Surrogate-model predictions

| formula | symmetry | system | method | remark | result |
|---|---|---|---|---|---|
| monoclinic HfO2 | P21/c | Lu on Hf's site next to interstitial N | surrogate HSE06 | - | binding energy of the complex formed via Lu_Hf(-1) + N_i(+2) → Lu_Hf–N_i(+1) 0.8 eV |
| diamond cubic Si | - | Ag_Si-Pt_Si pair | ML-predicted HSE06 | - | energy lowering upon pairing, Ag_Si(-1) + Pt_Si(0) → Ag_Si–Pt_Si(-1) 1.72 eV |
| α-Al2O3 | - | interstitial Co and the C_Al substitutional defect side by side | surrogate HSE06 | shallow levels aren't counted | transition level above valence band (-2/-3) 6.9 eV |
| 4H-SiC | - | interstitial nitrogen beside cobalt on the carbon site | ML-predicted HSE06 | shallow levels aren't counted | -1/-2 thermodynamic level (from VBM) 2.77 eV |
| wurtzite GaN | - | Re_Ga substitution beside substitutional Cd on the Ga sublattice | surrogate HSE06 | shallow levels aren't counted | 0/-1 level relative to the VBM 2.98 eV |